Machine-learning estimates, not calculations

- GaAs (gallium(III) arsenide), vacancy on the Ga sublattice complexed with interstitial K: ML-predicted HSE06 hybrid DFT pair binding energy for (V_Ga–K_i)^- from V_Ga^2- + K_i^+ (isolated defects minus complex) 1.09 eV
- GaSb (gallium antimonide), C at the Sb position complexed with C at the Sb position: ML-predicted HSE06 hybrid DFT pair binding energy for E_F at midgap (isolated defects minus complex) -0.55 eV
- 4H-silicon carbide, Sc at the C position complexed with interstitial Li: ML-HSE06 hybrid DFT pair binding energy for (Sc_C–Li_i)^3+ from Sc_C^2+ + Li_i^+ (isolated defects minus complex) -0.02 eV
- Si (silicon), interstitial Cr complexed with interstitial Na: ML-HSE06 hybrid DFT pair binding energy for (Cr_i–Na_i)^+ from Cr_i^0 + Na_i^+ (isolated defects minus complex) 0.3 eV
- hexagonal lanthana (No. 164), Cl at the O position complexed with interstitial H: surrogate HSE06 hybrid DFT pair binding energy for neutral pair from neutral constituents (isolated defects minus complex) 3.57 eV
- alpha-quartz silicon dioxide, N at the O position complexed with interstitial vanadium: estimated HSE06 hybrid DFT pair binding energy for (N_O–vanadium_i)^0 from N_O^- + vanadium_i^+ (isolated defects minus complex) 2.09 eV
- quartz-type germania, Na at the Ge position complexed with Se at the O position: ML-HSE06 hybrid DFT pair binding energy for Fermi level at the host's own trapped hole's level (isolated defects minus complex) 4.75 eV
- HfZrO4 (HZO) (No. 7), Re at the Zr position complexed with Ta at the Zr position, an ordered alloy: ML-estimated HSE06 hybrid DFT pair binding energy for (Re_Zr–Ta_Zr)^- from Re_Zr^- + Ta_Zr^0 (isolated defects minus complex) 0.33 eV
- cubic yttria, Al at the Y position complexed with Nb at the Y position: ML-estimated HSE06 hybrid DFT pair binding energy for (Al_Y–Nb_Y)^2+ from Al_Y^0 + Nb_Y^2+ (isolated defects minus complex) 0.5 eV
- zinc-blende SiGe (No. 216), C at the Si position complexed with interstitial K, an ordered alloy: estimated HSE06 hybrid DFT pair binding energy for neutral pair from neutral constituents (isolated defects minus complex) 0.03 eV
- beta-gallium(III) oxide, S at the O position complexed with interstitial Cr: ML-HSE06 hybrid DFT pair binding energy for (S_O–Cr_i)^5+ from S_O^2+ + Cr_i^3+ (isolated defects minus complex) -1.11 eV
- GaN (gallium(III) nitride), Y at the Ga position complexed with interstitial N: ML-HSE06 hybrid DFT pair binding energy for (Y_Ga–N_i)^+ from Y_Ga^0 + N_i^+ (isolated defects minus complex) 0.03 eV
- m-zirconium dioxide, Si at the Zr position complexed with interstitial Cl: ML-estimated HSE06 hybrid DFT pair binding energy for (Si_Zr–Cl_i)^- from Si_Zr^0 + Cl_i^- (isolated defects minus complex) 1.13 eV
- m-hafnia, Re at the Hf position complexed with interstitial Fe: ML-HSE06 hybrid DFT pair binding energy for (Re_Hf–Fe_i)^2- from Re_Hf^2- + Fe_i^0 (isolated defects minus complex) 0.94 eV
- Ge (germanium), interstitial H complexed with interstitial N: estimated HSE06 hybrid DFT pair binding energy for (H_i–N_i)^0 from H_i^+ + N_i^- (isolated defects minus complex) 2.24 eV
- bixbyite indium(III) oxide, B at the In position complexed with La at the In position: ML-estimated HSE06 hybrid DFT pair binding energy for (B_In–La_In)^2+ from B_In^+ + La_In^+ (isolated defects minus complex) 0.57 eV